Values estimated by a neural network for real and hypothetical materials

At the ML-HSE06 level, orthorhombic Hf2Zr3GeO12 [Cmmm] shows a predicted bandgap energy of 4.65 eV.

At the ML-HSE06 level, rhombohedral NdBiHf2O7 [R-3m] (remark: 4f levels left out) shows a predicted bandgap energy of 4.38 eV.

According to ML-HSE06, Ca4SnAs4 [P-43n] has a predicted bandgap energy of 1.48 eV.

According to ML-DD-RSH-CAM with spin-orbit coupling, Be2InGeSiN5 [P21] has a predicted bandgap energy of 4.87 eV.

According to ML-HSE06, Zn2GdTaO6 [P21] has a predicted bandgap energy of 5.10 eV.

At the ML-HSE06 level, CsKSc2Te2Se2 [P-1] shows a predicted bandgap energy of 1.79 eV.

According to ML-HSE06, cubic Ag2ZnBr4 [Fd-3m] has a predicted bandgap energy of 2.69 eV.

According to ML-HSE06, rhombohedral NiY7I12 [R-3] has a predicted bandgap energy of 0.36 eV.

At the ML-HSE06 level, hexagonal NiPdSe [P-6m2] shows a predicted bandgap energy of 0.00 eV.

At the ML-GW (G0W0 from r2SCAN) level, RaBe2As2 [Immm] shows a predicted bandgap energy of 1.30 eV.

According to ML-HSE06, C16H20MnN14 [P-1] has a predicted bandgap energy of 3.12 eV.

At the ML-HSE06 level, monoclinic LiMg2ScTe4 [P2/m] shows a predicted bandgap energy of 1.21 eV.

According to ML-HSE06, rhombohedral C8H14NiO12 [R-3] has a predicted bandgap energy of 5.13 eV.

According to ML-HSE06, Ba2Al2CO3 [R32] has a predicted bandgap energy of 2.75 eV.

At the ML-QSGW level, triclinic C5H10N10O2 [P-1] shows a predicted bandgap energy of 6.59 eV.

At the ML-HSE06 level, monoclinic KRb2VO4 [P2_1] shows a predicted bandgap energy of 5.47 eV.

According to ML-HSE06, triclinic Ta2Mn2Cr2OF15 [P-1] has a predicted bandgap energy of 3.08 eV.

According to ML-HSE06, orthorhombic Cd2IrF8 [Fdd2] has a predicted bandgap energy of 2.22 eV.

At the ML-HSE06 level, cubic Zn6PoO8 [Fm-3m] shows a predicted bandgap energy of 2.21 eV.

At the ML-HSE06 level, ZnAg4As2 [R-3m] shows a predicted bandgap energy of 0.00 eV.

According to ML-HSE06, cubic CoPt6Mg [Fm-3m] has a predicted bandgap energy of 0.00 eV.

According to ML-HSE06, monoclinic Ga6IrPtRh [Cm] has a predicted bandgap energy of 0.00 eV.

According to ML-HSE06, KNa3Sr2O4 [P21/m] has a predicted bandgap energy of 4.04 eV.

According to ML-HSE06, tetragonal BaNiS2 [P4/nmm] has a predicted bandgap energy of 1.01 eV.